Properties predicted by machine learning for materials that may not exist (not first-principles results).

formula  functional  remark  unrelaxed work of separation [J/m²]
a-Al2O3–CoMn interface  ML-DFT-r2SCAN  a learned potential made the glass  1.79
crystalline WZn on amorphous HfO2 with 2 O/nm² between them  ML-DFT-r2SCAN  a learned potential made the glass  2.79
a-ZrO2–crystalline NbPt interface, interfacial oxygen 7 nm⁻²  ML-DFT-r2SCAN  a learned potential made the glass  3.55
a-Al2O3–Ir3In interface, interfacial oxygen 2 nm⁻²  ML-DFT-r2SCAN  a learned potential made the glass  1.66
a-SiO2–crystalline Mo3HfN4 interface  ML-DFT-r2SCAN  a learned potential made the glass  1.08
a-ZrO2–crystalline NbVC2 interface  ML-DFT-r2SCAN  a learned potential made the glass  1.51
AlSi on amorphous HfSiO4  ML-DFT-r2SCAN  a learned potential made the glass  1.60
MoPb on amorphous HfO2  ML-DFT-r2SCAN  a learned potential made the glass  0.31
a-Al2O3–Tl3Lu interface  ML-DFT-r2SCAN  a learned potential made the glass  1.15
crystalline Nb3MoC4 on amorphous Al2O3 with 7 O/nm² between them  ML-DFT-r2SCAN  a learned potential made the glass  1.76
crystalline Ti3TaC4 on amorphous SiO2  ML-DFT-r2SCAN  a learned potential made the glass  0.73
crystalline NbYC2 on amorphous HfO2 with 2 O/nm² between them  ML-DFT-r2SCAN  a learned potential made the glass  3.48
a-ZrO2–crystalline W interface  ML-DFT-r2SCAN  a learned potential made the glass  3.06
a-HfO2–largely disordered NiPb interface  ML-DFT-r2SCAN  a learned potential made the glass  0.33
a-HfSiO4–Sc3Be interface  ML-DFT-r2SCAN  a learned potential made the glass  3.54
a-SiO2–Ta3Mo interface  ML-DFT-r2SCAN  a learned potential made the glass  2.41
Pt3Re on amorphous HfO2  ML-DFT-r2SCAN  a learned potential made the glass  1.66
a-HfO2–crystalline TcW interface, interfacial oxygen 4.5 nm⁻²  ML-DFT-r2SCAN  a learned potential made the glass  2.95
NbW on amorphous HfO2 with 4.5 O/nm² between them  ML-DFT-r2SCAN  a learned potential made the glass  3.34
a-ZrO2–crystalline V3NbN4 interface  ML-DFT-r2SCAN  a learned potential made the glass  1.94
a-Al2O3–LuMg interface  ML-DFT-r2SCAN  a learned potential made the glass  3.03
a-ZrO2–CaCr interface  ML-DFT-r2SCAN  a learned potential made the glass  3.30
Lu3Ni on amorphous HfO2  ML-DFT-r2SCAN  a learned potential made the glass  3.96
a-HfO2–LaTi interface  ML-DFT-r2SCAN  a learned potential made the glass  3.21